Machine-learning estimates, not calculations

Task: estimate the ML-HSE06 result for the N–Fe complex (N_{Si}–Fe_{i}) in 4H-carborundum (P63mc).
Answer: E_bind (positive means attraction) for N_{Si} (q = 0) + Fe_{i} (q = +1) ⇌ (N_{Si}–Fe_{i}) (q = +1) 1.61 eV

Q: What does ML-estimated HSE06 give for Fe on Zn's site next to La on Zn's site in wurtzite ZnO (P63mc)?
A: The E_bind (positive means attraction) for neutral defects is 0.19 eV.

Task: estimate the estimated HSE06 result for the C–Si complex (C_{Hf}–Si_{Hf}) in monoclinic hafnium dioxide.
Answer: E_bind (positive means attraction) for C_{Hf} (q = -4) + Si_{Hf} (q = -1) ⇌ (C_{Hf}–Si_{Hf}) (q = -5) 0.6 eV

Task: estimate the ML-predicted HSE06 result for the Al–Be complex (Al_{Ga}–Be_{Ga}) in ZB gallium(III) arsenide.
Answer: E_bind (positive means attraction) for Al_{Ga} (q = 0) + Be_{Ga} (q = -1) ⇌ (Al_{Ga}–Be_{Ga}) (q = -1) -0.02 eV

Task: estimate the ML-HSE06 result for the Cu–Ti complex (Cu_{Mo}–Ti_{Mo}) in 2H-molybdenum(IV) sulfide.
Answer: E_bind (positive means attraction) for E_F at midgap 0.12 eV

Q: What does surrogate HSE06 give for the N–Si complex (N_{Si}–Si_{i}) in diamond cubic elemental silicon?
A: The E_bind (positive means attraction) for N_{Si} (q = -1) + Si_{i} (q = 0) ⇌ (N_{Si}–Si_{i}) (q = -1) is 3.81 eV.

Q: What does ML-HSE06 give for Ga on In's site next to interstitial N in bixbyite In2O3 (Ia-3)?
A: The E_bind (positive means attraction) for Ga_{In} (q = 0) + N_{i} (q = -1) ⇌ (Ga_{In}–N_{i}) (q = -1) is 0.28 eV.

Q: What does ML-estimated HSE06 give for the Mg–Cl complex (Mg_{Al}–Cl_{i}) in wurtzite aluminium nitride (P63mc)?
A: The E_bind (positive means attraction) for Mg_{Al} (q = -1) + Cl_{i} (q = -1) ⇌ (Mg_{Al}–Cl_{i}) (q = -2) is 0.03 eV.

Q: What does ML-estimated HSE06 give for the Ga–Ta complex (Ga_{S}–Ta_{Zn}) in sphalerite (zinc(II) sulfide)?
A: The E_bind (positive means attraction) for neutral defects is 2.4 eV.

Q: What does ML-HSE06 give for Mo on Ga's site next to a vacancy of O in β-Ga2O3 (C2/m)?
A: The E_bind (positive means attraction) for Fermi level at the host's own trapped hole's level is -1.85 eV.

Task: estimate the surrogate HSE06 result for the C–Lu complex (C_{Te}–Lu_{Zn}) in zinc-blende ZnTe.
Answer: E_bind (positive means attraction) for C_{Te} (q = -2) + Lu_{Zn} (q = +1) ⇌ (C_{Te}–Lu_{Zn}) (q = -1) 1.04 eV

Task: estimate the estimated HSE06 result for the Li–N complex (Li_{Hf}–N_{O}) in ordered Hf0.5Zr0.5O2 (Pc) (an ordered alloy).
Answer: E_bind (positive means attraction) for Li_{Hf} (q = -3) + N_{O} (q = +3) ⇌ (Li_{Hf}–N_{O}) (q = 0) 3.02 eV

Task: estimate the ML-predicted HSE06 result for the B–Ca complex (B_{Zr}–Ca_{Zr}) in monoclinic zirconium oxide (P21/c).
Answer: E_bind (positive means attraction) for B_{Zr} (q = +1) + Ca_{Zr} (q = 0) ⇌ (B_{Zr}–Ca_{Zr}) (q = +1) 1.55 eV

Q: What does ML-estimated HSE06 give for Fe on Al's site next to interstitial Li in α-Al2O3 (R-3c)?
A: The E_bind (positive means attraction) for neutral defects is 4.64 eV.

Q: What does ML-predicted HSE06 give for the O–Cl complex (O_{N}–Cl_{i}) in α-gallium(III) nitride?
A: The E_bind (positive means attraction) for O_{N} (q = +1) + Cl_{i} (q = +1) ⇌ (O_{N}–Cl_{i}) (q = +2) is -0.39 eV.

Q: What does ML-predicted HSE06 give for the Sr–H complex (Sr_{C}–H_{i}) in carbon (C) (Fd-3m)?
A: The E_bind (positive means attraction) for Sr_{C} (q = +1) + H_{i} (q = +1) ⇌ (Sr_{C}–H_{i}) (q = +2) is 2.37 eV.

Task: estimate the ML-predicted HSE06 result for the Al–La complex (Al_{B}–La_{B}) in boron nitride (BN) (F-43m).
Answer: E_bind (positive means attraction) for E_F at the VBM 0.34 eV

Q: What does ML-HSE06 give for the Al–Ga complex (Al_{Si}–Ga_{Hf}) in zircon-type hafnium orthosilicate?
A: The E_bind (positive means attraction) for Al_{Si} (q = 0) + Ga_{Hf} (q = 0) ⇌ (Al_{Si}–Ga_{Hf}) (q = 0) is 0.91 eV.

Q: What does estimated HSE06 give for N on As's site next to interstitial Ni in zinc-blende AlAs (F-43m)?
A: The E_bind (positive means attraction) for N_{As} (q = 0) + Ni_{i} (q = +1) ⇌ (N_{As}–Ni_{i}) (q = +1) is 0.17 eV.

Q: What does ML-HSE06 give for a vacancy of B next to interstitial Co in cubic BAs (F-43m)?
A: The E_bind (positive means attraction) for V_{B} (q = -2) + Co_{i} (q = 0) ⇌ (V_{B}–Co_{i}) (q = -2) is 2.71 eV.

Task: estimate the ML-estimated HSE06 result for the Br–Ti complex (Br_{Te}–Ti_{Cd}) in zinc-blende cadmium(II) telluride.
Answer: E_bind (positive means attraction) for Br_{Te} (q = +1) + Ti_{Cd} (q = +2) ⇌ (Br_{Te}–Ti_{Cd}) (q = +3) -0.66 eV

Task: estimate the ML-estimated HSE06 result for the Sn–O complex (Sn_{La}–O_{i}) in A-lanthanum(III) oxide.
Answer: E_bind (positive means attraction) for Sn_{La} (q = +1) + O_{i} (q = -2) ⇌ (Sn_{La}–O_{i}) (q = -1) 0.88 eV

Task: estimate the surrogate HSE06 result for C on Si's site next to Lu on Si's site in ZrSiO4 (I41/amd).
Answer: E_bind (positive means attraction) for C_{Si} (q = +1) + Lu_{Si} (q = 0) ⇌ (C_{Si}–Lu_{Si}) (q = +1) 1.06 eV

Q: What does ML-estimated HSE06 give for the vacancy–Ni complex (V_{P}–Ni_{i}) in zinc-blende indium(III) phosphide?
A: The E_bind (positive means attraction) for V_{P} (q = +1) + Ni_{i} (q = +2) ⇌ (V_{P}–Ni_{i}) (q = +3) is 0.33 eV.

Task: estimate the estimated HSE06 result for the S–Fe complex (S_{O}–Fe_{i}) in rutile stannic oxide (P42/mnm).
Answer: E_bind (positive means attraction) for neutral defects 0.16 eV

Task: estimate the ML-HSE06 result for the H–Mn complex (H_{i}–Mn_{i}) in diamond-cubic germanium.
Answer: E_bind (positive means attraction) for H_{i} (q = +1) + Mn_{i} (q = 0) ⇌ (H_{i}–Mn_{i}) (q = +1) 1.6 eV

Task: estimate the ML-HSE06 result for the Hf–Be complex (Hf_{Ti}–Be_{i}) in rutile titania (P42/mnm).
Answer: E_bind (positive means attraction) for neutral defects -0.08 eV

Task: estimate the ML-estimated HSE06 result for a magnesium divacancy (V_{Mg}–V_{Mg}) in periclase (magnesia).
Answer: E_bind (positive means attraction) for V_{Mg} (q = -1) + V_{Mg} (q = -1) ⇌ (V_{Mg}–V_{Mg}) (q = -2) 0.85 eV

Task: estimate the ML-HSE06 result for the Sn–O complex (Sn_{Si}–O_{i}) in zinc-blende Si0.5Ge0.5 (F-43m) (an ordered alloy).
Answer: E_bind (positive means attraction) for neutral defects -0.04 eV